Estimates, from a fitted model

For each compound: ML-estimated band gap [eV]; ML-estimated highest phonon frequency [wavenumbers]
Ga0.66In0.34N: 2.20, 699
Sn0.9Ge0.1S2: 2.37, 379
Ca2Tl6Sn3I22: 1.87, 180
Te0.95Se0.05O2: 3.48, 801
Nd2Ru1.9Ir0.1O7: 0.35, 674
CaFeP2O7 [P21/c, #14]: 3.57, 1196
K2LiGaH6: 3.79, 1597
Eu2Zr0.02Ge0.98Se4: 1.74, 253